Please note that all values here are machine-learned estimates of the indicated method's results, not actual calculations or measurements. Some random noise has been added.

For a system consisting of Ge substituting for Si at the buried interface of ErSb-covered Si(110) (remark: an idealized interface), the ML-r2SCAN dopant segregation energy (best interface site relative to the semiconductor interior, negative if the interface is preferred) is 0.14 eV.
The ML-r2SCAN dopant segregation energy for H at an interstitial site at the junction of ZrGe2 and Si(001) (remark: an idealized interface) is -1.06 eV.
As for a film of W(110) on V-ended A15-type V3Si(001) with 6.9e14 H atoms per square centimetre at the interface (remark: not checked against measurements), the relaxed film-substrate work of separation with ML-r2SCAN comes out at 3.3 J/m2.
Going by ML-HSE06, the binding energy (separated minus paired, all defects neutral) for the nearest-neighbour pair of F on the Ge sublattice and substitutional W on the Ge site in Ge (Fd-3m) should be 1.91 eV.
